Estimates for ideal, clean interfaces

estimated r2SCAN+rVV10 predicts that thallium(III) fluoride (101) [Pnma] on top of tantalum pentoxide (110) [C2/c] has a separation work of 1.1 J/m^2.
estimated r2SCAN+rVV10 gives lutetium titanate (100) [Fd3̄m] on top of gadolinium titanate (100) [Fd3̄m] a separation work of 1.7 J/m^2.
estimated r2SCAN+rVV10 gives CuZn (110)/zirconium carbide (110) (rock salt structure) (remark: this method has passed no lab check, and failed one on pairs that react) an ideal work of separation (W_sep) of 3.3 J/m^2.
estimated r2SCAN+rVV10 predicts that trinickel diselenide (101̄1) [R32] on top of strontium sulfide (100) [Fm3̄m] (remark: this method failed a lab check: work of separation) has a separation work of 1 J/m^2.
estimated r2SCAN+rVV10 predicts that titanium silicon carbide (0001) [P6₃/mmc] on top of cobalt monoboride (001) [Pnma] has a separation work of 6.1 J/m^2.
estimated r2SCAN+rVV10 gives TmTl (100) [Pm3̄m] on top of trivanadium silicide (100) [Pm3̄n] a separation work of 3.1 J/m^2.
estimated r2SCAN+rVV10 predicts that ZrRu (110) [Pm3̄m] on top of boron arsenide (110) [F4̄3m] (remark: this method failed a lab check: work of separation) has a separation work of 3.5 J/m^2.
estimated r2SCAN+rVV10 gives beryllium (0001) [P6₃/mmc] on top of Pt₂Ge (101̄1) [P6̄2m] a separation work of 3.3 J/m^2.
estimated r2SCAN+rVV10 gives cerium (001)/magnesium oxide (001) (rock salt structure) (remark: this method failed a lab check: a work of adhesion's change between two substrates) an ideal work of separation (W_sep) of 0.8 J/m^2.
estimated r2SCAN+rVV10 predicts that gallium phosphate (101̄2) [P3₁21] on top of ErAuSn (110) [F4̄3m] has a separation work of 2.1 J/m^2.
estimated r2SCAN+rVV10 predicts that zirconium digermanide (021) [Cmcm] on top of cobalt aluminide (100) [Pm3̄m] has a separation work of 4.2 J/m^2.
estimated r2SCAN+rVV10 gives samarium (0001) [P6₃/mmc] on top of TmTl (100) [Pm3̄m] a separation work of 2.3 J/m^2.
estimated r2SCAN+rVV10 predicts that Ca₃BiN (110) [Pm3̄m] on top of silica (101̄1) [P3₂21] has a separation work of 2.3 J/m^2.
estimated r2SCAN+rVV10 predicts that copper indium diselenide (110) [I4̄2d] on top of YNiBi (110) [F4̄3m] has a separation work of 1.4 J/m^2.
estimated r2SCAN+rVV10 gives hafnium (0001)/lanthanum oxyorthosilicate (100) (X1 oxyorthosilicate structure) (remark: this method failed a lab check: a work of adhesion's change between two substrates) an ideal work of separation (W_sep) of 1.6 J/m^2.
estimated r2SCAN+rVV10 predicts that Pm-3n V3Ge(111) on Pnnm Pd2B(101) has a separation work of 3.8 J/m^2.
estimated r2SCAN+rVV10 gives Cu₃Au (100) [Pm3̄m] on top of strontium hydride (100) [Pnma] (remark: this method failed a lab check: work of separation) a separation work of 1.6 J/m^2.
estimated r2SCAN+rVV10 predicts that selenium (101̄0) [P3₁21] on top of sodium telluride (111) [Fm3̄m] has a separation work of 0.3 J/m^2.
estimated r2SCAN+rVV10 predicts that BST50 (110) [I4mm] [perovskite (100)] on top of lithium hydride (100) [Fm3̄m] has a separation work of 1.6 J/m^2.
estimated r2SCAN+rVV10 predicts that thulium (0001) [P6₃/mmc] on top of NdMg₂ (100) [Fd3̄m] has a separation work of 2.1 J/m^2.
estimated r2SCAN+rVV10 gives VRh₃ (100) [Pm3̄m] on top of tantalum(V) nitride (110) [Cmcm] (remark: this method failed a lab check: work of separation) a separation work of 3.1 J/m^2.
estimated r2SCAN+rVV10 gives ScPd₃ (100) [Pm3̄m] on top of copper aluminum oxide (011̄2) [R3̄m] (remark: this method failed a lab check: work of separation) a separation work of 1.7 J/m^2.
estimated r2SCAN+rVV10 predicts that LaRh₂ (111) [Fd3̄m] on top of Co₂FeAl (111) [Fm3̄m] has a separation work of 3.2 J/m^2.
estimated r2SCAN+rVV10 predicts that iron rhodium (110) [Pm3̄m] on top of holmium arsenide (100) [Fm3̄m] has a separation work of 2.3 J/m^2.
estimated r2SCAN+rVV10 predicts that iridium (100) [Fm3̄m] on top of zirconium monogermanide (110) [Pnma] has a separation work of 4.7 J/m^2.
estimated r2SCAN+rVV10 predicts that gallium arsenide (110) [F4̄3m] on top of calcium stannate (011̄2) [R3̄] has a separation work of 1.1 J/m^2.
estimated r2SCAN+rVV10 predicts that Al₃Sc (111)/Al-terminated titanium aluminum carbide 312 (0001) (312 MAX structure) (remark: this method has passed no lab check, and failed one on pairs that react) has an ideal work of separation (W_sep) of 2.4 J/m^2.
estimated r2SCAN+rVV10 predicts that Im-3m Ta(110) on Ibam Ti6Ge5(011) has a separation work of 3.7 J/m^2.
estimated r2SCAN+rVV10 gives P-3m1 TiTe2(0001) on Pm-3m TmMg(100) a separation work of 2 J/m^2.
estimated r2SCAN+rVV10 predicts that Pnma ZrPtGe(001) on R-3m PtTe(0001) has a separation work of 1.5 J/m^2.
estimated r2SCAN+rVV10 gives strontium titanate (100) [Pm3̄m] on top of K₂MgH₄ (001) [I4/mmm] a separation work of 1.7 J/m^2.
estimated r2SCAN+rVV10 gives RuAl(110) on PbWO4(001) (scheelite structure) (remark: this method failed a lab check: a work of adhesion's change between two substrates) an ideal work of separation (W_sep) of 1.1 J/m^2.